ML estimates for possibly hypothetical materials (not simulated directly)

ML-r2SCAN+rVV10 gives melt-quenched amorphous lanthanum aluminum hafnium oxide (Al/(La+Al+Hf) = 0.27, Hf/(La+Al+Hf) = 0.26) (remark: a learned potential made the glass) a mass density ρ$_m$ of 6.41 g/cm^3.

ML-r²SCAN predicts that Mo$_3$At in P-31c has an average linear thermal expansivity at T = 300 K of 13.5 ×10⁻⁶ K⁻¹.

ML-r2SCAN+rVV10 predicts that Na$_4$O$_2$F$_6$ in Cmmm has a G of 16.7 GPa.

ML-r²SCAN gives Pt$_2$Fe$_2$GaIn$_3$ in P6$_3$/mmc a B$_0$ of 118 GPa.

ML-HSE gives CoBiBa$_2$O$_5$ in Ima2 a predicted energy band gap of 2.44 eV.

ML-r2SCAN+rVV10 gives AlScPdTe$_5$ in P-3m1 a predicted energy band gap of 0.00 eV.

ML-r2SCAN with HSE06 band edges gives GdSi2 on GaAs(001) (remark: this method failed a lab check; 4f levels left out) an electron barrier height of 0.51 eV.

ML-r²SCAN gives Zn$_3$Pd$_4$ in R-3 a predicted energy band gap of 0.00 eV.